Machine-learning estimates, not calculations

crystal, method, remark, work of separation [J/m²]
cubic PtAl (100) on a tetragonal iron palladium (001) substrate, ML-r2SCAN+rVV10, -, 3.65
cubic Ni3Ge (100) on a cubic Cu3Au (100) substrate, ML-r2SCAN+rVV10, -, 4.3
fcc gold (100) on a tetragonal BaNb7O9 (001) substrate, ML-r2SCAN+rVV10, -, 1.42
cubic Mo3Ge (100) on a marcasite-type copper diselenide (010) substrate, ML-r2SCAN+rVV10, -, 2.97
cubic tantalum carbide (100) on a cubic YZn (100) substrate, ML-r2SCAN+rVV10, -, 2.67
R-3m As(0001) on Fm-3m NdTe(100), ML-r2SCAN+rVV10, -, 0.75
δ-NbN (100) on an α-Ti3SiC2 (0001) substrate, ML-r2SCAN+rVV10, -, 3.58
A15 Nb3Te (111) on a L12 NbIr3 (100) substrate, ML-r2SCAN+rVV10, -, 4.87
P31c Si3N4(10-10) on Fd-3m La2Hf2O7(110), ML-r2SCAN+rVV10, -, 2.12
tetragonal tin (101) on a rhombohedral Zr3O (10-11) substrate, ML-r2SCAN+rVV10, -, 2.7
orthorhombic CsCuO (010) on an orthorhombic disilicon dinitride oxide (010) substrate, ML-r2SCAN+rVV10, -, 0.76
cubic lutetium monosulfide (100) on a trigonal SrMg2As2 (0001) substrate, ML-r2SCAN+rVV10, this method failed a lab check: work of separation, 0.91
orthorhombic copper germanide (100) on a cubic AuZn (111) substrate, ML-r2SCAN+rVV10, -, 2.12
Fm-3m DyH2(110) on Pmmn TaNi3(010), ML-r2SCAN+rVV10, -, 2.96
trigonal Sb2Te (0001) on a trigonal SrMg2N2 (0001) substrate, ML-r2SCAN+rVV10, this method failed a lab check: work of separation, 0.5
monoclinic tantalum diarsenide (20-1) on a tetragonal Nb4O5 (101) substrate, ML-r2SCAN+rVV10, -, 1.78
orthorhombic BaPd (010) on a cubic indium phosphide (110) substrate, ML-r2SCAN+rVV10, this method failed a lab check: work of separation, 1.13
β′-TaRu (101) on an α-SrTa2O6 (100) substrate, ML-r2SCAN+rVV10, this method failed a lab check: work of separation, 2.06
hexagonal magnesium telluride (11-20) on a kesterite CZTS (001) substrate, ML-r2SCAN+rVV10, -, 0.82
orthorhombic Ag3Sn (001) on a cubic tantalum nitride (100) substrate, ML-r2SCAN+rVV10, -, 1.49
α-Ga (100) on a hexagonal tungsten diselenide (0001) substrate, ML-r2SCAN+rVV10, this method failed a lab check: work of separation, 0.42
rhenium (0001)/scheelite-structured calcium tungstate (001) stack, ML-r2SCAN+rVV10, this method failed a lab check: a work of adhesion's change between two substrates, 0.94
Pnma HfSi(210) on Pcca BiGaO3(100), ML-r2SCAN+rVV10, this method failed a lab check: work of separation, 1.93
F-43m SiGe(110) on Pm-3m ScF3(100), ML-r2SCAN+rVV10, -, 0.95